Values estimated by a neural network for materials that may not exist (not first-principles results).

Within ML-r2SCAN, the indium–neodymium anti-site defect pair in InNd₃O₆ [No. 148] (charge: 0) is found to have a total energy change on exchanging the positions of two nearby atoms of 1.09 eV.
C₃CrP₂Rh₂Sc₂ [No. 70] was studied in ML-r2SCAN, where its resistivity ρ at 300 K equals 73 uOhm cm.